Every entry in this file is a machine-learned estimate of what the listed functional would return, not a calculated or measured result. Some random noise has been added.

The ML-HSE complex binding energy (energy cost of separating the pair) for neutral pair from neutral constituents for fluorine replacing oxygen next to gold replacing beryllium in wurtzite beryllium oxide (P6_3mc, hexagonal) is 6.7 eV.
With the ML-r²SCAN functional, the interfacial work of separation for an interface holding 0.50 ML of Cl between Ru(0001) and YF₃(001) (remark: not checked against measurements) works out to 0.1 J m⁻².
With exchange and correlation described by ML-HSE, the binding energy for neutral defects (> 0 is attractive) for Re on Si's site next to interstitial Cr in zinc-blende SiGe (F-43m, an ordered alloy) is 1.9 eV.
ML-HSE binding energy of the complex for neutral defects (energy cost of separating the pair) for a Sc–Sc defect pair (Sc_Si–Sc_Si) in diamond cubic elemental silicon: about 2.24 eV.
